# Values estimated by a neural network for materials that may not exist (not simulated directly)

[ML-HSE06] Sc2CoCrO6 in R-3: high-frequency dielectric constant ε∞ = 5.15
[ML-r2SCAN with HSE06's shift] amorphous bismuth-germanium-arsenic-selenium (9 at.% Bi, 19 at.% Ge, 35 at.% As and 37 at.% Se) (remark: a learned potential made the glass; this method failed a lab check): estimated optical band gap Eg from the Tauc plot = 1.06 eV